Surrogate-model predictions

Crystal	Method	Remark	Result
cubic LaZn(110)/orthorhombic Ti3B4(001) stack	ML-r²SCAN+rVV10	-	ideal work of separation (W_sep) 2.5 J/m2
monoclinic TaON(100)/cubic MnO(100) stack	ML-r²SCAN+rVV10	-	ideal work of separation (W_sep) 1 J/m2
cubic PrB6(111)/trigonal ZrSe2(0001) stack	ML-r²SCAN+rVV10	this method failed a lab check: work of separation	ideal work of separation (W_sep) 0.5 J/m2
Rh(111) on TaN(001) (rock salt structure)	ML-r²SCAN+rVV10	this method has passed no lab check, and failed one on pairs that react	separation work 4.6 J/m2
Pm-3m KMgF3(100) on I4/mmm K2UO4(001)	ML-r²SCAN+rVV10	-	ideal work of separation (W_sep) 0.5 J/m2
hexagonal MoP(10-10)/cubic C(111) stack	ML-r²SCAN+rVV10	this method failed a lab check: work of separation	ideal work of separation (W_sep) 4.7 J/m2
NaCl-type ThP(100)/tetragonal TaO2(110) stack	ML-r²SCAN+rVV10	-	ideal work of separation (W_sep) 1.5 J/m2
tetragonal TiAl(101)/cubic BaNbO3(110) stack	ML-r²SCAN+rVV10	-	ideal work of separation (W_sep) 2 J/m2
tetragonal Cr5B3(001)/face-centered cubic Rh(100) stack	ML-r²SCAN+rVV10	-	ideal work of separation (W_sep) 6.5 J/m2
trigonal Ta2C(0001)/hexagonal Ta2AlC(0001) stack	ML-r²SCAN+rVV10	-	ideal work of separation (W_sep) 6.9 J/m2
palmierite-type Sr3V2O8(01-12)/orthorhombic perovskite NdRhO3(100) stack	ML-r²SCAN+rVV10	-	ideal work of separation (W_sep) 1.6 J/m2
tetragonal Mn2Au(001)/tetragonal Zr5Te4(100) stack	ML-r²SCAN+rVV10	-	ideal work of separation (W_sep) 1.5 J/m2
I4/mcm Ta2Ni(101) on I41/amd Sn(110)	ML-r²SCAN+rVV10	-	ideal work of separation (W_sep) 3.1 J/m2
hexagonal Hf5Ge3(10-11)/orthorhombic YGe(010) stack	ML-r²SCAN+rVV10	-	ideal work of separation (W_sep) 2.6 J/m2
P6/mmm TiB2(0001) on Pm-3m HoTl(110)	ML-r²SCAN+rVV10	-	ideal work of separation (W_sep) 3.6 J/m2
Cu3Au-type HfIr3(111)/orthorhombic RuB2(100) stack	ML-r²SCAN+rVV10	-	ideal work of separation (W_sep) 4.8 J/m2